Approximate values from a learned model.

We ran an ML model of a dielectric-dependent hybrid with spin–orbit coupling on the BaTiO$_{3}$/CaZrO$_{3}$ heterojunction, strained to K$_{0.5}$Na$_{0.5}$TaO$_{3}$ (001) (remark: this method failed a lab check) and found that its valence band offset E$_{v}$(BaTiO$_{3}$) − E$_{v}$(CaZrO$_{3}$) is 0.8 eV. We ran an ML model of a dielectric-dependent hybrid with spin–orbit coupling on β-In0.25Ga1.75O3/β-Al0.25In0.25Ga1.5O3 on β-Al1.25Ga0.75O3(010) (remark: this method failed a lab check) and found that its valence band offset E$_{v}$(β-In$_{0.25}$Ga$_{1.75}$O$_{3}$) − E$_{v}$(β-Al$_{0.25}$In$_{0.25}$Ga$_{1.5}$O$_{3}$) is 0.0 eV.